These calculated values have been blurred a little, so none is exact

[approximate r2SCAN] SiC, interstitial F atom in charge state -1, 4H: migration barrier (within the (0 0 1) plane) = 2.2 eV
[approximate r2SCAN] Y3Al5O12 (space group Ia-3d), Ti_int, q = +4, garnet (remark: In r2SCAN a form with the displaced host atom further from the guest, or the host further rearranged, lies up to 0.2 eV below the lowest compact form): kinetic barrier to long-range diffusion (in all three dimensions) = 1.54 eV